Surrogate-model predictions for real and hypothetical materials (not simulated directly)

At the ML-r²SCAN with HSE06's shift level, a-SiZnOxNy (Si:Zn = 87:13, O:N = 85:15) (remark: a learned potential made the glass; this method failed a lab check) shows a predicted Tauc gap of 5.2 eV.
At the ML-r²SCAN with HSE06's shift level, a-As₃₁Ni₃₁Te₃₈ (remark: a learned potential made the glass; this method failed a lab check) shows a predicted Tauc gap of 1.2 eV.
According to ML-r²SCAN with HSE06's shift, amorphous Si40Mg32Co28 oxide (remark: a learned potential made the glass; this method failed a lab check) has a predicted Tauc gap of 4.4 eV.
According to ML-r²SCAN with HSE06's shift, amorphous Si67Cu20Sr13 oxide (remark: a learned potential made the glass; this method failed a lab check) has a predicted Tauc gap of 4.8 eV.
According to ML-r²SCAN with HSE06's shift, a-La₀.₇₉Hf₀.₂₁O₁.₆₀₅ (remark: a learned potential made the glass; this method failed a lab check) has a predicted Tauc gap of 5.1 eV.
At the ML-r²SCAN with HSE06's shift level, a-AlHfSiOxNy (Al:Hf:Si = 57:25:18, O:N = 65:35) (remark: a learned potential made the glass; this method failed a lab check) shows a predicted Tauc gap of 4.3 eV.
At the ML-r²SCAN with HSE06's shift level, amorphous Ga30Ti12Se58 (remark: a learned potential made the glass; this method failed a lab check) shows a predicted Tauc gap of 1.7 eV.
According to ML-r²SCAN with HSE06's shift, amorphous In63N30Sn4W3 oxide (remark: a learned potential made the glass; this method failed a lab check) has a predicted Tauc gap of 3.1 eV.
According to ML-r²SCAN with HSE06's shift, a-SiZrOxNy (Si:Zr = 90:10, O:N = 40:60) (remark: a learned potential made the glass; this method failed a lab check) has a predicted Tauc gap of 3.8 eV.
At the ML-r²SCAN with HSE06's shift level, a-ZrHfSiAlOxNy (Zr:Hf:Si:Al = 60:21:10:9, O:N = 87:13) (remark: a learned potential made the glass; this method failed a lab check) shows a predicted Tauc gap of 4.1 eV.
At the ML-r²SCAN with HSE06's shift level, amorphous Si73Al27 oxynitride with 68% N (remark: a learned potential made the glass; this method failed a lab check) shows a predicted Tauc gap of 4.9 eV.
At the ML-r²SCAN with HSE06's shift level, amorphous P7Se82Te11 (remark: a learned potential made the glass; this method failed a lab check) shows a predicted Tauc gap of 1.2 eV.
At the ML-r²SCAN with HSE06's shift level, a-As₂₆Ge₃₈Se₃₆ (remark: a learned potential made the glass; this method failed a lab check) shows a predicted Tauc gap of 0.8 eV.
According to ML-r²SCAN with HSE06's shift, amorphous Ge7Se70Te23 (remark: a learned potential made the glass; this method failed a lab check) has a predicted Tauc gap of 1.1 eV.
At the ML-r²SCAN with HSE06's shift level, a-Hf₀.₅Ti₀.₃₃Nb₀.₁₇O₂.₀₈₅ (remark: a learned potential made the glass; this method failed a lab check) shows a predicted Tauc gap of 4.2 eV.
According to ML-r²SCAN with HSE06's shift, a-Mg₈Sb₁₁Se₈₁ (remark: a learned potential made the glass; this method failed a lab check) has a predicted Tauc gap of 1.4 eV.